Throughout this document, values are a machine-learned model's estimates of what the named functional would produce, not calculations or measurements. Some random noise has been added.

Within surrogate r2SCAN, the dopant segregation energy (best interface site relative to the semiconductor interior, negative if the interface is preferred) for an extra C atom between lattice sites at the interface between YB12 and Si(110) (remark: an idealized interface) comes to about -2.00 eV.
Surrogate r2SCAN | Cu(001) bonded to Sb2O3(100) (valentinite structure) with B at 9.8 atoms per nm² in between (remark: not checked against measurements) | relaxed separation work | 0.70 J/m2
Note that the surrogate HSE06 interstitial binding energy (relative to the existing neutral cluster and a distant neutral interstitial, positive if bound) for an interstitial vanadium atom bound to a complex of one vacancy and four Be on adjoining lattice sites in silicon is 2.2 eV.
Surrogate HSE06 predicts the neutral complex binding energy for Ta on a host lattice site immediately neighbouring Y occupying one Si site in silicon to be 3.64 eV.
The neutral-pair binding energy (positive when the pair is more stable than its separate neutral parts) for a single Zr atom replacing Si next to an extra Pt atom between lattice sites in Si3N4, according to surrogate HSE06, is about 0.91 eV.
Result for a complex of a single Na atom replacing Ga and Zn at a site normally held by Ga at nearest-neighbour separation in zinc-blende GaP, surrogate HSE06 level, neutral-pair binding energy (positive when the pair is more stable than its separate neutral parts): 0.69 eV.
With the surrogate r2SCAN functional, the relaxed separation work (lower of the values for leaving the impurity on the film or on the substrate) for RuAl(110) bonded to MoC(10-10) (tungsten carbide structure) with B at 1/4 monolayer coverage in between (remark: not checked against measurements) works out to 3.55 J/m2.
If surrogate HSE06 is used for Al2O3 (R-3c) with substitutional Au on the Al site sitting right next to interstitial Co, the resulting binding energy (separated minus paired, all defects neutral) is about 6.55 eV.
